| crystal | space group | case | functional | remark | result |
|---|---|---|---|---|---|
| (HfO2)0.46(TiO2)0.37(ZrO2)0.17 glass | - | - | ML-r2SCAN+rVV10 | a learned potential made the glass | per-atom formation energy -3.57 eV per atom |
| hexagonal GaN(10-10) deposited on hexagonal MoSe2(0001) | - | - | ML-r2SCAN+rVV10 with HSE06 band edges | - | valence band lineup (GaN measured from MoSe2) -0.95 eV |
| Cs2ZnTe2 | P-4m2 | Cs_Te + Te_Cs antisite pair, charge: 0 | ML-DFT-r2SCAN | - | swap energy ΔE_swap for two nearby atoms 3.18 eV |
| SrAu2(001) slab | Imma | - | ML-DFT-r2SCAN | - | surface energy γ 0.75 J/m² |
| a-HfO2–Co3Ba interface | - | - | ML-DFT-r2SCAN | a learned potential made the glass; this method failed a lab check | gate electrode EWF 3.34 eV |
| orthorhombic MgSiN2(010) deposited on orthorhombic GeS(100) | - | - | ML-r2SCAN+rVV10 with HSE06 band edges | - | valence band lineup (MgSiN2 measured from GeS) -1.84 eV |
| Fr2Cs3Ni5Cl15 | P63/mmc | - | ML-r2SCAN+U+rVV10 and HSE06 | - | static dielectric constant 5.91 |
| Ra3Ge2Si2Se | Ima2 | germanium-site carbon (C_Ge) | ML-DD-RSH-CAM | further charges may be stable | (0/-) thermodynamic transition level above the valence band edge 1.55 eV |
| Sc(0001) in contact with LaOCl(001) | - | - | ML-r2SCAN+rVV10 with HSE06 band edges | - | n-type Schottky barrier height 0.86 eV |
| Ta6W5Bi2 | I4/mmm | - | ML-DFT-r2SCAN | - | electron-phonon resistivity at 300 K 38.3 μΩ cm |
| Na2Mn3Te14As4 | P4/nmm | neutral Te vacancy, Te-rich | ML-r2SCAN+rVV10 | - | formation energy 0.47 eV |
| Sr2B2O5 | P21/c | - | ML-DFT-r2SCAN | - | hole eff. mass 6.0 m_e |
| LaNb2Ge2 | I4/mmm | Ge_Nb + Nb_Ge antisite pair, charge: 0 | ML-DFT-r2SCAN | - | swap energy ΔE_swap for two nearby atoms 3.19 eV |
| V3Ir/ZnS(110) stack | - | - | ML-DFT-r2SCAN | - | interface energy 1.36 J/m² |
| Sr2Pd8As(010) slab | Amm2 | - | an ML model of the study of adsorption in HSE06 (starting from r2SCAN's structures) | - | DFT-HSE06 adsorption energy of atomic hydrogen -0.90 eV |
| SbI3 | R-3 | antimony-site silicon (Si_Sb) | ML-r2SCAN+rVV10 with HSE06 band edges | further charges may be stable | (+/0) thermodynamic transition level above the valence band edge 1.30 eV |
| K2MnFe2Sn3O11 | C2/c | - | ML-r2SCAN+U | - | hole eff. mass 8.7 m_e |
| NiSi2(110)/ML GeS junction | - | - | ML-r2SCAN+rVV10 with HSE06 band edges | this method failed a lab check | n-type Schottky barrier height 1.22 eV |
| BeSnAs2 | I-42d | tin-site aluminum (Al_Sn) | ML-DFT-HSE06 | further charges may be stable | (0/-) thermodynamic transition level above the valence band edge 0.02 eV |
| Al0.5625Ga0.4375As0.9375P0.0625/In0.5625Al0.1875Ga0.25As, strained to InP (001) | - | - | ML-HSE06 with spin–orbit coupling | this method failed a lab check | conduction band lineup (In0.5625Al0.1875Ga0.25As measured from Al0.5625Ga0.4375As0.9375P0.0625) -0.56 eV |
| Cu3Al on amorphous SiO2 | - | - | ML-DFT-r2SCAN | a learned potential made the glass | work of separation with slabs frozen at the interface geometry 0.42 J/m² |
| Ni3Cu | Pm-3m | - | ML-r2SCAN, quasi-harmonic to first order | - | average linear CTE at 300 K (r2SCAN) 12.0 ×10⁻⁶ K⁻¹ |
| Cd2ZnSe3 | Cmc21 | - | ML-DFT-r2SCAN | - | average electron effective mass 0.112 m_e |
| (BaO)0.79(MgO)0.13(SiO2)0.08 glass | - | - | ML-r2SCAN+rVV10 | a learned potential made the glass | per-atom formation energy -2.91 eV per atom |